Estimated by a model fitted to DFT

With ML-predicted hybrid DFT (HSE06), we obtain for diffusion of the Ni_C-V_C complex in SiC (silicon carbide) in P6₃mc (4H, q=0) a migration barrier of 4.38 eV.